Estimated by a model fitted to DFT

ML-predicted r²SCAN+rVV10 predicts that Zn (0001) in contact with TiO2 (101) (anatase structure) (remark: this method failed a lab check: a work of adhesion's change between two substrates) has a work of separation of 0.57 J m-2. ML-predicted r²SCAN+rVV10 gives the rock-salt GdSb (100)/hcp Tl (0001) interface a work of separation of 0.88 J m-2. ML-predicted r²SCAN+rVV10 gives the tetragonal Pt3Ge (112)/CsCl-type NdHg (110) interface a work of separation of 3.48 J m-2. ML-predicted r²SCAN+rVV10 predicts that R-3m PtCoO2(0001) on P6/mmm LaZn5(0001) has a work of separation of 5.01 J m-2. ML-predicted r²SCAN+rVV10 gives the GaSe (0001) [P63/mmc]/fluorite CaF2 (111) interface a work of separation of 0.32 J m-2. ML-predicted r²SCAN+rVV10 predicts that the hexagonal Hf5Si3 (10-10)/CsCl-type NdCd (110) interface has a work of separation of 2.83 J m-2. ML-predicted r²SCAN+rVV10 gives La (111) in contact with C (110) (diamond structure) (remark: this method failed its lab check) a work of separation of 3.91 J m-2. ML-predicted r²SCAN+rVV10 predicts that the monoclinic YTaO4 (010)/fergusonite GdNbO4 (010) interface has a work of separation of 2.09 J m-2. ML-predicted r²SCAN+rVV10 gives the orthorhombic Zn2SnO4 (001) [spinel (100)]/rhombohedral CuGaO2 (01-12) interface a work of separation of 1.7 J m-2. ML-predicted r²SCAN+rVV10 predicts that the tetragonal BaSrTi2O6 (100) [perovskite (110)]/monoclinic Ga2O3 (100) interface has a work of separation of 0.73 J m-2. ML-predicted r²SCAN+rVV10 predicts that the cubic MnSe (100)/rhombohedral Bi2Te2Se (0001) interface has a work of separation of 0.39 J m-2. ML-predicted r²SCAN+rVV10 gives the cubic TaC (100)/hexagonal CuS (0001) interface a work of separation of 1.77 J m-2. ML-predicted r²SCAN+rVV10 predicts that the cubic Si (110)/α-CdP2 (110) interface has a work of separation of 1.81 J m-2. ML-predicted r²SCAN+rVV10 predicts that the fcc Ni (100)/L12 CuAu3 (110) interface has a work of separation of 3.37 J m-2. ML-predicted r²SCAN+rVV10 gives Zn (0001) in contact with TiAl-terminated Ti3AlC (001) (antiperovskite type) (remark: this method has passed no lab check, and failed one on pairs that react) a work of separation of 2.12 J m-2. ML-predicted r²SCAN+rVV10 predicts that the tetragonal NbPd3 (112)/tetragonal TiAl (001) interface has a work of separation of 4.46 J m-2.